According to ML-r2SCAN and r2SCAN+rVV10, InBiBa2S5 (Cmc2_1) has an electronic polarizability αe of 37 Å³ per formula unit.